We used a machine-learned model to estimate what the named method would give for every value below; these are not calculations or measurements. Some random noise has been added.

For copper(111) on hafnium oxide (111) (baddeleyite structure) with 1.2e15 manganese atoms per square centimetre where the two meet (remark: not checked against measurements), the relaxed work of adhesion expected from ML-estimated r2SCAN is about 1.8 J/m2.
What does ML-estimated r2SCAN+rVV10 give for the relaxed work of adhesion of the copper(111)/Al-terminated Nb2AlC(0001) (211 MAX structure) junction incorporating a sheet density of 8.0e14 phosphorus atoms per cm² (remark: this method has passed no lab check, and failed one on pairs that react)? 2.0 J/m2.
With exchange and correlation described by ML-estimated r2SCAN+rVV10, the relaxed work of separation (impurity left on the energetically preferred surface) for the gold(111)/Mo-terminated molybdenum diboride (0001) (rhombohedral molybdenum diboride structure) stack with 3.6 chlorine atoms per square nanometre between the layers (remark: this method has passed no lab check, and failed one on pairs that react) is about 1.3 J/m2.
Checked the ML-estimated r2SCAN work of separation for scandium oxide (110) (bixbyite structure) covered first with titanium at 1.75 monolayer coverage and then with antimony(0001) (remark: not checked against measurements) and got about 0.4 J/m2.
The ML-estimated r2SCAN+rVV10 value of the work of separation (relaxed separated slabs minus the joined interface, per unit area, with the impurity on its preferred side) for an interface holding a sheet density of 3.6e14 titanium atoms per cm² between tungsten(110) and N-terminated tantalum nitride (11-21) (ε-TaN structure) (remark: this method has passed no lab check, and failed one on pairs that react) is 3.4 J/m2.
Modelling the iridium(001)/gallium oxide (100) (β-gallia structure) interface with 3/4 ML of oxygen (remark: not checked against measurements) with ML-estimated r2SCAN, one finds that the interfacial work of separation (both surfaces relaxed, impurity retained by the one that binds it more strongly) is 0.1 J/m2.
The interfacial work of separation obtained with ML-estimated r2SCAN for cerium(111) in contact with zirconium carbide (001) (rock salt structure) across an interface containing a sheet density of 1.3e15 oxygen atoms per cm² (remark: not checked against measurements) is 1.1 J/m2.
